Surrogate-model predictions

Compound & Theory & Remark & Result \\
\hline
cubic MgAl2O4(110)/monoclinic Ca3WO6(10-1) & surrogate r²SCAN+rVV10 & - & interface separation energy 2.4 J/m² \\
cubic ThTe(110)/monoclinic Pt3Si(11-1) & surrogate r²SCAN+rVV10 & - & interface separation energy 2.9 J/m² \\
orthorhombic Ru2Si(010)/tetragonal RbAlF4(001) & surrogate r²SCAN+rVV10 & this method failed a lab check: work of separation & interface separation energy 0.2 J/m² \\
cubic ThN(100)/orthorhombic HfSi(210) & surrogate r²SCAN+rVV10 & - & interface separation energy 2.1 J/m² \\
orthorhombic SrSnO3(010)/tetragonal SrS2(112) & surrogate r²SCAN+rVV10 & - & interface separation energy 1.4 J/m² \\
tetragonal Ta2Ni(110)/tetragonal NbIr(101) & surrogate r²SCAN+rVV10 & - & interface separation energy 5.1 J/m² \\
monoclinic Ta2Te3(20-1)/hexagonal BeO(10-10) & surrogate r²SCAN+rVV10 & this method failed a lab check: work of separation & interface separation energy 0.3 J/m² \\
orthorhombic NiSb2(010)/tetragonal Cu2HgGeS4(001) & surrogate r²SCAN+rVV10 & this method failed a lab check: work of separation & interface separation energy 0.6 J/m² \\
cubic V(111)/tetragonal Ba2HfS4(001) & surrogate r²SCAN+rVV10 & this method failed a lab check: work of separation & interface separation energy 1.7 J/m² \\
Pnnm Pd2B(010) on I41md NbP(103) & surrogate r²SCAN+rVV10 & - & interface separation energy 2.3 J/m² \\
rhombohedral LaAlO3(10-14)/cubic GaN(110) & surrogate r²SCAN+rVV10 & - & interface separation energy 2.4 J/m² \\
cubic TmIn3(111)/cubic ZrC(100) & surrogate r²SCAN+rVV10 & - & interface separation energy 1.8 J/m² \\
I4/mmm Ca4P2O(110) on Pc Ag2ZnSiS4(010) & surrogate r²SCAN+rVV10 & - & interface separation energy 0.8 J/m² \\
Pnma ZrGe(010) on Fm-3m Co(100) & surrogate r²SCAN+rVV10 & - & interface separation energy 3.7 J/m² \\
hexagonal Ti5Si3(10-10)/cubic TiPtGe(110) & surrogate r²SCAN+rVV10 & this method failed a lab check: work of separation & interface separation energy 3.9 J/m² \\
Ag(111)/Ca-terminated orthorhombic perovskite-structured CaZrO3(010) & surrogate r²SCAN+rVV10 & this method failed a lab check: a work of adhesion's change between two substrates & work of interfacial separation per unit area 0.8 J/m² \\
cubic Ag(111)/hexagonal TiB2(10-11) & surrogate r²SCAN+rVV10 & - & interface separation energy 2.2 J/m² \\
Fe(110)/B-type pentoxide-structured Ta2O5(110) & surrogate r²SCAN+rVV10 & this method failed a lab check: a work of adhesion's change between two substrates & work of interfacial separation per unit area 1.4 J/m² \\
orthorhombic W2C(010)/orthorhombic CrB4(100) & surrogate r²SCAN+rVV10 & - & interface separation energy 5.4 J/m² \\
cubic LaRh2(100)/tetragonal AgLaOS(102) & surrogate r²SCAN+rVV10 & this method failed a lab check: work of separation & interface separation energy 1.7 J/m² \\
cubic Nb3Pt(111)/cubic Li(110) & surrogate r²SCAN+rVV10 & - & interface separation energy 2.4 J/m² \\
cubic Al(100)/cubic TiRe(100) & surrogate r²SCAN+rVV10 & - & interface separation energy 5.1 J/m² \\
cubic La(110)/orthorhombic BaAg2(112) & surrogate r²SCAN+rVV10 & - & interface separation energy 1.5 J/m² \\
orthorhombic Ni2Si(001)/orthorhombic InI(010) & surrogate r²SCAN+rVV10 & this method failed a lab check: work of separation & interface separation energy 1.3 J/m² \\
orthorhombic Fe3C(010)/cubic HoHg(110) & surrogate r²SCAN+rVV10 & - & interface separation energy 2.9 J/m² \\
TaN(10-11) [P-62m]/tetragonal Ta3B2(110) & surrogate r²SCAN+rVV10 & - & interface separation energy 4.6 J/m² \\
cubic NbIr3(100)/orthorhombic ScGe2(010) & surrogate r²SCAN+rVV10 & - & interface separation energy 5.7 J/m² \\
orthorhombic ZnCl2(010)/tetragonal Cu2CdGeTe4(001) & surrogate r²SCAN+rVV10 & - & interface separation energy 0.6 J/m² \\
Ta(110) on Na2O(110) (antifluorite structure) & surrogate r²SCAN+rVV10 & this method failed a lab check: a work of adhesion's change between two substrates & work of interfacial separation per unit area 1.9 J/m² \\
orthorhombic SrSn(010)/cubic LiGa(111) & surrogate r²SCAN+rVV10 & - & interface separation energy 0.8 J/m² \\
I4/mmm La2BiO2(103) on I4/mcm TiSb2(101) & surrogate r²SCAN+rVV10 & - & interface separation energy 1.1 J/m² \\
hexagonal MoTe2(0001)/cubic TiPtGe(100) & surrogate r²SCAN+rVV10 & - & interface separation energy 0.8 J/m² \\